Surrogate-model predictions

| Formula | Space group | Case | Functional | Remark | Result |
|---|---|---|---|---|---|
| monoclinic HfO2 | P2_1/c | Li_i–Li_Hf | ML-estimated HSE06 | shallow levels aren't counted | charge-state transition level (+2/+1) referenced to the VBM 0.33 eV |
| 4H-SiC | - | Se_C–Al_Si | surrogate HSE06 | shallow levels aren't counted | charge-state transition level (0/−1) referenced to the VBM 3 eV |
| zircon (ZrSiO4) | - | Sc_Zr–Na_Zr | surrogate HSE06 | shallow levels aren't counted | charge-state transition level (−1/−2) referenced to the VBM 1.16 eV |
| wurtzite AlN | - | H_i–Sn_Al | surrogate HSE06 | shallow levels aren't counted | charge-state transition level (+2/0) referenced to the VBM 2.44 eV |
| corundum (Al2O3) | - | Sr_Al–Be_Al | estimated HSE06 | shallow levels aren't counted | charge-state transition level (+2/+1) referenced to the VBM 0.39 eV |
| β-Si3N4 | - | B_Si–As_Si | ML-predicted HSE06 | shallow levels aren't counted | charge-state transition level (0/−2) referenced to the VBM 4 eV |
| Hf1 O4 Zr1 | Pc | Te_O–Si_Zr, ordered mixed crystal | surrogate HSE06 | shallow levels aren't counted | charge-state transition level (+6/+4) referenced to the VBM 0.99 eV |
| ZB GaAs | - | interstitial vanadium atom adjacent to an interstitial Cl atom | ML-HSE06 | shallow levels aren't counted | charge-state transition level (+2/+1) referenced to the VBM 0.26 eV |
| diamond-cubic Ge | Fd-3m | Zn_Ge–Ga_Ge | ML-predicted HSE06 | shallow levels aren't counted | charge-state transition level (−1/−2) referenced to the VBM 0.27 eV |
| zinc-blende ZnS | F-43m | Mn_i–Mn_Zn | estimated HSE06 | shallow levels aren't counted | charge-state transition level (0/−1) referenced to the VBM 3.18 eV |
| molybdenite (MoS2) | P6_3/mmc | Ti_Mo–Hf_Mo | ML-predicted HSE06 | shallow levels aren't counted | charge-state transition level (0/−1) referenced to the VBM 0.04 eV |
| wurtzite GaN | P63mc | Nb on Ga's site next to interstitial F | surrogate HSE06 | shallow levels aren't counted | charge-state transition level (0/−1) referenced to the VBM 3.07 eV |